Surrogate-model predictions

I4/mmm Mn2Au(110) on Fm-3m CdO(100)
functional: ML-estimated r²SCAN+rVV10
remark: this method failed a lab check: work of separation
work of separation: 1.63 J m-2